{"compound": "Ra3Se3S5", "space_group": "R3m", "method": "ML-r2SCAN + SOC", "valence spin splitting coefficient α [eV Å]": 0.0741}